{"compound": "rhombohedral thulium oxide (Tm2O3)", "space_group": "R-3c, no. 167", "system": "interstitial Fe", "method": "ML-r2SCAN, against HSE06's band edges", "remark": "4f levels left out", "defect's deepest level, from the nearer band edge [eV]": 2.6}
{"compound": "tetragonal As4CdSi2Zn", "space_group": "I-4, no. 82", "method": "ML-r²SCAN", "largest harvesting figure [GPa]": 0.1}
{"compound": "orthorhombic As2MgSr2", "space_group": "Cmc2_1, no. 36", "system": "substitutional Al on the Mg site, in the growth regime where the defect forms most readily", "method": "ML-r2SCAN+rVV10 with HSE06 band edges", "remark": "further charges may be stable", "formation energy with Fermi level at valence band top (charge 0) [eV]": 1.1}
{"compound": "hexagonal GeMgTa", "space_group": "P-62m, no. 189", "method": "ML-r²SCAN", "mean interband ε2 from 800 to 2500 nm": 20}